Al7O12Tl3 (P2_1, no. 4) was studied in ML-r2SCAN shifted to the HSE06 gap, where its refractive index at 589 nm equals 1.86.
Within ML-r2SCAN+rVV10 shifted to the HSE06 gap, Ba3Cl8Cs2 (P6_3cm, no. 185) is found to have a refractive index at 589 nm of 1.65.
BaCaO6Si2 (Cmcm, no. 63) was studied in ML-r2SCAN shifted to the HSE06 gap, where its refractive index at 589 nm equals 1.67.
GeO4Sr2 (P2_1/m, no. 11) was studied in ML-r2SCAN shifted to the HSE06 gap, where its refractive index at 589 nm equals 1.75.
As6Cd3Mg9Rb6Sb4 (P-4m2, no. 115) was studied in ML-r2SCAN+rVV10 shifted to the HSE06 gap, where its refractive index at 589 nm equals 3.35.
Within ML-r2SCAN+rVV10 shifted to the HSE06 gap, AsGa4P2Sb (Fmm2, no. 42) is found to have a refractive index at 589 nm of 3.89.
MoO5P (Cc, no. 9) was studied in ML-r2SCAN+U shifted to the HSE06 gap, where its refractive index at 589 nm equals 2.06.
Na4WO2N2 (P-1) was studied in ML-r2SCAN shifted to the HSE06 gap, where its refractive index at 589 nm equals 1.90.
Cl8H2TlU (P-1, no. 2) was studied in ML-r2SCAN+rVV10 shifted to the HSE06 gap, where its refractive index at 589 nm equals 1.86.
Within ML-r2SCAN+rVV10 shifted to the HSE06 gap, Ag2I6U (P-31c, no. 163) is found to have a refractive index at 589 nm of 2.40.
Li3S4V (I-43m, no. 217) was studied in ML-r2SCAN shifted to the HSE06 gap, where its refractive index at 589 nm equals 3.24.
Within ML-r2SCAN shifted to the HSE06 gap, Gd9O14Tl (R3m, no. 160) is found to have a refractive index at 589 nm of 2.09.
AgAlCd2F8 (Cmmm, no. 65) was studied in ML-r2SCAN shifted to the HSE06 gap, where its refractive index at 589 nm equals 1.51.
Within ML-r2SCAN+rVV10 shifted to the HSE06 gap, Na(H2S)(SH) (C2/m) is found to have a refractive index at 589 nm of 1.77.
Within ML-r2SCAN shifted to the HSE06 gap, GaNd3S7Zn (I4/mmm, no. 139) is found to have a refractive index at 589 nm of 2.71.
F3H13O2SSi17 (P-1, no. 2) was studied in ML-r2SCAN+rVV10 shifted to the HSE06 gap, where its refractive index at 589 nm equals 2.43.
Within ML-r2SCAN+rVV10 shifted to the HSE06 gap, C10H11NO2S (P-1, no. 2) is found to have a refractive index at 589 nm of 1.82.
LaMg3Sb3 (R-3, no. 148) was studied in ML-r2SCAN shifted to the HSE06 gap + SOC, where its refractive index at 589 nm equals 4.26.
Within ML-r2SCAN+rVV10 shifted to the HSE06 gap, Ba18H38N4O7 (I222) is found to have a refractive index at 589 nm of 1.87.
Within ML-r2SCAN+rVV10 shifted to the HSE06 gap, Cs2I5Tl (I4mm, no. 107) is found to have a refractive index at 589 nm of 2.06.
BBe3LiO5 (Pmn2_1, no. 31) was studied in ML-r2SCAN shifted to the HSE06 gap, where its refractive index at 589 nm equals 1.67.
Ge4H3O15ScTc2 (Ibca, no. 73) was studied in ML-r2SCAN shifted to the HSE06 gap, where its refractive index at 589 nm equals 2.14.
Within ML-r2SCAN shifted to the HSE06 gap, As3Mg2PSi2 (C2, no. 5) is found to have a refractive index at 589 nm of 3.28.
BiF4K (P2_1/m, no. 11) was studied in ML-r2SCAN shifted to the HSE06 gap + SOC, where its refractive index at 589 nm equals 1.67.